Estimated by a model fitted to DFT

Crystal	Space group	System	Functional	Remark	Result
monoclinic hafnium oxide	P2_1/c	Fe substitutional on Hf paired with Cu in an interstitial position	surrogate DFT-HSE06	-	binding energy for Fe_Hf^- + Cu_i^+ -> (Fe_Hf–Cu_i)^0 (positive = bound) 1.02 eV
3C-SiC	F-43m	Cl on C's site next to Sn on Si's site	surrogate DFT-HSE06	shallow levels aren't counted	(3+/2+) level relative to the valence band maximum 1.28 eV
aluminum nitride	-	Be substitutional on Al paired with Na in an interstitial position	surrogate DFT-HSE06	shallow levels aren't counted	(+/0) level's depth below the conduction band minimum 5.22 eV
indium phosphide	-	Ti substitutional on In paired with Ni in an interstitial position	estimated DFT-HSE06	-	binding energy for Ti_In^+ + Ni_i^+ -> (Ti_In–Ni_i)^2+ (positive = bound) -0.23 eV
corundum alumina	-	diffusion of O-site C via O vacancies, q = +2	ML-DFT-HSE06	-	migration barrier 2.58 eV
sinoite (disilicon dinitride oxide)	-	Ga substitutional on O paired with a Si-on-O antisite	surrogate DFT-HSE06	-	binding energy for Ga_O^- + Si_O^2- -> (Ga_O–Si_O)^3- (positive = bound) 0.18 eV
ordered zincblende In0.5Ga0.5As	-	interstitial F diffusion, q = +1	surrogate DFT-HSE06	-	migration barrier 1.36 eV
hexagonal La2O3	P-3m1	W on La's site next to interstitial K	ML-DFT-HSE06	shallow levels aren't counted	(3+/2+) level relative to the valence band maximum 2.87 eV
bixbyite indium oxide	Ia-3	N substitutional on O paired with Be in an interstitial position	estimated DFT-HSE06	shallow levels aren't counted	(4+/3+) level's depth below the conduction band minimum 1.85 eV
ordered Hf0.5Zr0.5O2	Pc	F substitutional on O paired with a Li substitutional on Zr, ordered alloy	surrogate DFT-HSE06	-	binding energy for Fermi level at the host's own trapped hole's level (positive = bound) 0.44 eV
diamond (carbon)	-	Al at a substitutional site paired with Co in an interstitial position	ML-estimated DFT-HSE06	-	binding energy for E_F = E_v + E_g/2 (positive = bound) 1.54 eV
gallium arsenide	-	Re substitutional on Ga paired with Cl in an interstitial position	ML-predicted DFT-HSE06	shallow levels aren't counted	(0/−) level relative to the valence band maximum 0.92 eV
zincblende zinc sulfide	-	interstitial Ru diffusion, q = +1	estimated DFT-r2SCAN	-	migration barrier 0.64 eV
magnesium oxide	-	Se substitutional on O paired with a Sn substitutional on Mg	ML-estimated DFT-HSE06	-	binding energy for Se_O^0 + Sn_Mg^2+ -> (Se_O–Sn_Mg)^2+ (positive = bound) 0.34 eV
hafnium silicate	I4_1/amd	C substitutional on Hf paired with a W substitutional on Si	ML-estimated DFT-HSE06	-	binding energy for C_Hf^0 + W_Si^+ -> (C_Hf–W_Si)^+ (positive = bound) 1.28 eV
zinc oxide	-	N substitutional on O paired with Ni in an interstitial position	surrogate DFT-HSE06	shallow levels aren't counted	(2+/+) level relative to the valence band maximum 0.21 eV
GaN	P63mc	I migration by the interstitial mechanism, wurtzite, charge -1	surrogate DFT-HSE06	-	migration barrier 1.33 eV
beta-gallium oxide	C2/m	Hf substitutional on Ga paired with Fe in an interstitial position	ML-DFT-HSE06	shallow levels aren't counted	(2+/+) level relative to the valence band maximum 3.23 eV
silicon	-	F in an interstitial position paired with Mn in an interstitial position	ML-DFT-HSE06	shallow levels aren't counted	(+/0) level relative to the valence band maximum 0.61 eV
cadmium telluride	-	Be substitutional on Cd paired with a Mg substitutional on Cd	ML-DFT-HSE06	-	binding energy for Be_Cd^0 + Mg_Cd^0 -> (Be_Cd–Mg_Cd)^0 (positive = bound) 0.06 eV
cubic yttrium oxide	Ia-3	Cl substitutional on O paired with a F substitutional on O	estimated DFT-HSE06	-	binding energy for neutral defects (positive = bound) 0.62 eV
gallium antimonide	-	As substitutional on Ga paired with Be in an interstitial position	estimated DFT-HSE06	shallow levels aren't counted	(2+/0) level relative to the valence band maximum 0.41 eV
monoclinic zirconia	-	In substitutional on Zr paired with a Li substitutional on Zr	estimated DFT-HSE06	-	binding energy for neutral defects (positive = bound) 1.03 eV
2H-MoS2	P63/mmc	Be on Mo's site next to interstitial N	ML-predicted DFT-HSE06	-	binding energy for Be_Mo^- + N_i^+ -> (Be_Mo–N_i)^0 (positive = bound) 1.8 eV